Machine-learning estimates, not calculations

PrMg(111)/Mg2PN3(100) was studied in estimated r2SCAN+rVV10 (remark: this method failed a lab check: work of separation), where its W_sep equals 1.57 J m-2. TiGe2(010)/Ti3Al(0001) was studied in estimated r2SCAN+rVV10, where its W_sep equals 3.35 J m-2. Within estimated r2SCAN+rVV10, LaPd3(100)/AgGaSe2(110) (remark: this method failed a lab check: work of separation) is found to have a W_sep of 1.71 J m-2. RuO2(100)/Nb2GaC(10-10) was studied in estimated r2SCAN+rVV10, where its W_sep equals 2.67 J m-2. Within estimated r2SCAN+rVV10, V3Ge(100)/TmAu(100) is found to have a W_sep of 3.1 J m-2. Within estimated r2SCAN+rVV10, TiS2(0001)/ZnO(11-20) is found to have a W_sep of 0.45 J m-2. ZnO(11-20)/HoN(100) was studied in estimated r2SCAN+rVV10, where its W_sep equals 1.46 J m-2. Within estimated r2SCAN+rVV10, P63/mmc AuSn(10-11) on Fm-3m SrS(100) (remark: this method failed a lab check: work of separation) is found to have a W_sep of 0.78 J m-2.